Values estimated by a neural network for materials that may not exist

Cu with Be in solid solution (650 K)
functional: ML-DFT (r2SCAN)
GB segregation free energy: -0.40 eV